Estimated by a model fitted to DFT

* diamond, interstitial Cu next to interstitial H: ML-HSE06 binding energy associated with Cu_i(0) + H_i(-1) → Cu_i–H_i(-1) 1.16 eV
* 2H-WS2, Ga on the W site beside Ag in place of one W atom: surrogate HSE06 fixed-charge binding energy (q = -3) -0.11 eV
* β-Ga2O3, Mo_Ga-S_O complex: estimated HSE06 energy lowering upon pairing, Mo_Ga(+3) + S_O(+2) → Mo_Ga–S_O(+5) -1.44 eV
* m-ZrO2, Fe_Zr-C_i pair: estimated HSE06 Fermi-level-dependent binding energy at mid-gap 2.02 eV